formula & space group & case & method & result \\
\hline
PtCu$_2$Er$_2$Ba$_3$O$_{10}$ & C2/m & at a temperature of 300 K & ML-r2SCAN & lattice thermal conductivity κ$_{pure}$ of isotopically pure material 4.0 W/m·K \\
Ga$_4$Si$_2$Te$_5$S$_5$ & R$\bar{3}$ & at a temperature of 300 K & ML-r²SCAN+rVV10 & lattice thermal conductivity κ$_{pure}$ of isotopically pure material 1.78 W/m·K \\
Ni$_2$BeGd$_6$B$_6$O$_{21}$ & P$\bar{4}$2$_1$m & at a temperature of 300 K & ML-r2SCAN & lattice thermal conductivity κ$_{pure}$ of isotopically pure material 5.5 W/m·K \\
AlZn$_2$CuS$_4$ & Pmn2$_1$ & at a temperature of 300 K & ML-r²SCAN+rVV10 & lattice thermal conductivity κ$_{pure}$ of isotopically pure material 10.7 W/m·K \\
double perovskite PtZnLa$_2$O$_6$ & - & at a temperature of 300 K & ML-r2SCAN & lattice thermal conductivity κ$_{pure}$ of isotopically pure material 4.0 W/m·K \\
PbSn$_6$Fe$_2$S$_{15}$ & P$\bar{1}$ & temperature: 300 & ML-r²SCAN+rVV10 & mean κ$_{lat}$ at 300 K with no phonon–isotope scattering (r2SCAN phonon BTE) 1.23 W/m·K \\
Sc$_3$O$_5$ & P1 & - & ML-r2SCAN & mean κ$_{lat}$ at 300 K with no phonon–isotope scattering (r2SCAN phonon BTE) 6.9 W/m·K \\
Zn$_3$Hg$_4$MgS$_8$ & P$\bar{4}$ & temperature: 300 & ML-r²SCAN+rVV10 & mean κ$_{lat}$ at 300 K with no phonon–isotope scattering (r2SCAN phonon BTE) 0.90 W/m·K \\
SrGe$_7$P$_{14}$ & C2 & - & ML-r2SCAN & mean κ$_{lat}$ at 300 K with no phonon–isotope scattering (r2SCAN phonon BTE) 1.87 W/m·K \\
BaP$_2$O$_6$ & C2/c & at a temperature of 300 K & ML-r2SCAN & lattice thermal conductivity κ$_{pure}$ of isotopically pure material 2.17 W/m·K \\
RbFeF4 & P4/mmm & at 300 K & ML-r²SCAN+U+rVV10 & lattice thermal conductivity κ$_{pure}$ of isotopically pure material 1.77 W/m·K \\
VAg$_3$S$_4$ & P1 & temperature: 300 & ML-r²SCAN+rVV10 & mean κ$_{lat}$ at 300 K with no phonon–isotope scattering (r2SCAN phonon BTE) 0.42 W/m·K \\